Surrogate-model predictions

When a F$_{i}$-N$_{i}$ pair in 4H-SiC is calculated with ML-HSE06 (remark: shallow levels aren't counted), the donor level (+1/0) above E$_v$ is 0.92 eV. We ran ML-HSE06 on a N$_{O}$-N$_{i}$ pair in o-HfO$_2$ (Pca2$_1$) and found that its association energy for N$_{O}^{-1}$ + N$_{i}^{-1}$ ⇌ (N$_{O}$–N$_{i}$)$^{-2}$ (energy released on pairing) is -0.03 eV. We ran ML-HSE06 on Fe on Al's site next to Mn on Al's site in wurtzite AlN (P63mc) (remark: shallow levels aren't counted) and found that its donor level (+1/0) below E$_c$ is 4.29 eV. We ran ML-r²SCAN on Zr migration by the interstitial mechanism in ZnS (F-43m) (zinc-blende, charge +1) and found that its migration barrier is 1.27 eV. When Sr on Zr's site next to Ti on Hf's site in HfZrO4 (Pc) (an ordered alloy) is calculated with surrogate HSE06, the association energy for Sr$_{Zr}^{+1}$ + Ti$_{Hf}^{0}$ ⇌ (Sr$_{Zr}$–Ti$_{Hf}$)$^{+1}$ (energy released on pairing) is 0.64 eV. When a Hf$_{Ge}$-Sn$_{Ge}$ pair in α-quartz GeO$_2$ is calculated with ML-predicted HSE06, the association energy for Hf$_{Ge}^{0}$ + Sn$_{Ge}^{0}$ ⇌ (Hf$_{Ge}$–Sn$_{Ge}$)$^{0}$ (energy released on pairing) is -0.07 eV. When Fe migration by the interstitial mechanism in ZrSiO4 (I41/amd) (zircon-type, charge +2) is calculated with surrogate r²SCAN, the migration barrier is 0.42 eV. When C on Zr's site next to Cl on O's site in monoclinic ZrO2 (P21/c) is calculated with ML-estimated HSE06 (remark: shallow levels aren't counted), the transition level (-3/-4) above E$_v$ is 5.09 eV.